Surrogate-model predictions

| Formula | Symmetry | System | Functional | Remark | Result |
|---|---|---|---|---|---|
| bixbyite In2O3 | - | silicon substituting for indium beside a calcium atom occupying an indium site | surrogate HSE06 | - | energy lowering upon pairing, Ca_In(+1) + Si_In(+1) → Ca_In–Si_In(+2) 0.77 eV |
| monoclinic HfO2 | P21/c | Ti on Hf's site next to W on Hf's site | estimated HSE06 | - | binding energy (positive if they attract) (Ti_Hf(-1) + W_Hf(-1) → Ti_Hf–W_Hf(-2)) -0.13 eV |
| GeO2 | P3121 | interstitial Fe [0], α-quartz | estimated HSE06 | - | kinetic barrier to long-range diffusion 0.37 eV |
| alpha-GaN | - | Cl_i-N_i complex | surrogate HSE06 | - | binding energy for all-neutral constituents 1.7 eV |
| zinc-blende BAs | - | As substituting for B immediately neighbouring Sc at a site normally held by B | surrogate HSE06 | - | binding energy of the pair in charge state +1 0.06 eV |
| LaAlO3 | R-3c | -2 state of S interstitial, rhombohedral | ML-predicted HSE06 | - | migration barrier 1.29 eV |
| β-Ga2O3 | - | C_O-Mo_Ga pair | ML-estimated HSE06 | shallow levels aren't counted | thermodynamic +2/+1 level above the valence band 2.09 eV |
| Si3N4 | - | Pd atom at an interstitial site [+1], β-phase | ML-predicted HSE06 | - | activation energy for migration 0.26 eV |